Approximate values from a learned model for materials that may not exist:

ML-r²SCAN and r²SCAN+rVV10 run on Er1 F1 Te1 (Pnma) finished: ε(0) = 14.5
ML-r²SCAN+U run on Ca1 O6 Sb1 Si2 (C2/c) finished: rigidity modulus = 38.3 GPa
ML-r²SCAN+rVV10 run on Sb₀.₁₆Te₀.₈₁Se₀.₀₃ glass (remark: a learned potential made the glass) finished: Young's modulus (Y) = 20.2 GPa
ML-DFT-r2SCAN run on B2 Ba1 O8 Si2(1-10) surface (P-1), from the bulk band edges finished: VBM depth below vacuum = 6.70 eV